Values estimated by a neural network for real and hypothetical materials

crystal; symmetry; system; method; remark; result
Zr3AlN(010)/silver(III) oxide (010); -; -; ML-r2SCAN+rVV10; this method failed a lab check; work of separation W_sep 6.96 J m-2
SrScO4B; Pnma; Sr hopping between interstitial positions, ion charge: 2, path: the easiest; ML-HSE06 on a learned potential's paths; -; migration barrier 0.50 eV
B15Ge4O24; P-3m1; -; ML-r2SCAN+U and HSE06; -; εs 5.24
GaScO; R-3; (10-11)-oriented surface; ML-GGA-PBEsol; -; surface formation energy 0.91 J m-2
amorphous Si77Al12C11 oxide; -; -; ML-r2SCAN with HSE06's shift; "a learned potential made the glass; this method failed a lab check"; predicted optical band gap Eg from the Tauc plot 7.29 eV
P42/mnm MgF2(110) on F-43m GaAs(100); -; -; ML-r2SCAN+rVV10 with HSE06 band edges; -; Ev(MgF2) - Ev(GaAs) -6.75 eV
film of MoNi3 on diamond(001); -; -; ML-r²SCAN; -; interface energy 3.69 J m-2
amorphous SiO2/HfO2 stack with an oxide layer whose cations are 50% polonium and 50% radium; -; -; ML-r²SCAN; "a learned potential made the glass; this method failed a lab check; the HfO2 is largely crystalline"; threshold voltage shift ΔVth -1.317 V